MnNi4Cu in P21/m by ML-r2SCAN → resistivity–mean free path product along the best axis 8.2 ×10⁻¹⁶ Ω m²
tetragonal Ti4Bi2P in I4/mcm by ML-r2SCAN → resistivity–mean free path product along the best axis 16.1 ×10⁻¹⁶ Ω m²
triclinic Cu19Sn16 in P1 by ML-r2SCAN → resistivity–mean free path product along the best axis 13.8 ×10⁻¹⁶ Ω m²
Y2Rh3Sn in R-3m by ML-r2SCAN → resistivity–mean free path product along the best axis 9.2 ×10⁻¹⁶ Ω m²
Na2CaAl9Cu in I4mm by ML-r2SCAN → resistivity–mean free path product along the best axis 15.5 ×10⁻¹⁶ Ω m²
orthorhombic Sr2Ga2AgIrRh2 in P2_12_12_1 by ML-r2SCAN → resistivity–mean free path product along the best axis 20.8 ×10⁻¹⁶ Ω m²
ScPdSi in P1 by ML-r2SCAN → resistivity–mean free path product along the best axis 25.8 ×10⁻¹⁶ Ω m²
monoclinic KY40Pd16Ru7 in C2/m by ML-r2SCAN → resistivity–mean free path product along the best axis 29.4 ×10⁻¹⁶ Ω m²